Output of a DFT surrogate for possibly hypothetical materials

We ran ML-r2SCAN+rVV10 with HSE06 band edges on the orthorhombic CdP2 (100)/cubic AlAs (110) heterojunction and found that its valence band offset (CdP2 relative to AlAs) is 0.02 eV.